Properties predicted by machine learning for materials that may not exist:

* amorphous SiO2/HfO2 with an oxide layer of 50% Ag and 50% Ba: ML-DFT-r2SCAN (remark: a learned potential made the glass; this method failed a lab check; the HfO2 is largely crystalline) threshold shift -1.222 V
* In0.5625Ga0.4375P/ZnS0.0625Se0.9375 on In0.0625Ga0.9375As(001): ML-HSE06 + SOC (remark: this method failed a lab check) electron barrier from the first layer into the second 0.05 eV
* LaYMgO4 (space group P4122), (110) surface: ML-DFT-r2SCAN ionization potential 4.75 eV
* LaGa0.25Sc0.75O3/AgTaO3 on La0.5Y0.5ScO3(001): an ML model of a dielectric-dependent hybrid + SOC (remark: this method failed a lab check) electron barrier from the first layer into the second -2.53 eV
* ZrCo3B2 (space group P6/mmm), (11-21) surface: ML-DFT-r2SCAN work function 4.50 eV
* U2CS2 (space group P-3m1): ML-DFT-r2SCAN predicted band gap 0.00 eV
* rhombohedral AgY2AsSe2 (space group R-3m): ML-r2SCAN+rVV10, quasi-harmonic to first order mean linear thermal expansion at 300 K by r2SCAN 13.3 10⁻⁶/K
* film of tetragonal YSi2(103) on YIr2(110): ML-r2SCAN+rVV10 (remark: this method failed a lab check) work of separation 4.06 J/m²
* rhombohedral intermetallic PaZrFe4 (space group R3m), (12-32) surface plane: ML-DFT-r2SCAN adsorption energy of F by r2SCAN -2.51 eV
* Pbam Y4C5(110) on Pm-3n V3Sn(100): ML-r2SCAN+rVV10 (remark: this method failed a lab check) work of separation 2.65 J/m²
* orthorhombic CrGeV2O6 (space group Aea2): ML-r2SCAN+rVV10 electron effective mass 5.7 m_e
* hexagonal intermetallic Pd2VSn (space group P6_3/mmc), (10-12) surface plane: ML-DFT-r2SCAN surface energy 1.36 J/m2
* trigonal silicon nitride (Si3N4) (space group P31c), neutral N vacancy defect (v_N), N-rich: ML-DFT-r2SCAN formation energy 5.87 eV
* crystalline Ba3VC4 on top of a-SiO2: ML-DFT-r2SCAN (remark: a learned potential made the glass; this method failed a lab check) effective work function 2.87 eV
* monoclinic SrTh2HfTa2O12 (space group C2/c): ML-DFT-HSE06 predicted band gap 5.85 eV
* orthorhombic In3MoO (indium molybdenum oxide) (space group Cmcm), (001) surface plane: ML-DFT-r2SCAN surface energy 0.58 J/m2